# Surrogate-model predictions for possibly hypothetical materials (not first-principles results)

ML-r2SCAN meta-GGA predicts that Fe3 Pd5 [Cmmm] has an elastic constant C$_{12}$ of 155 GPa.
ML-r2SCAN meta-GGA predicts that Cu2 Ir2 Pt3 Zn4 [P1] has an elastic constant C$_{12}$ of 170 GPa.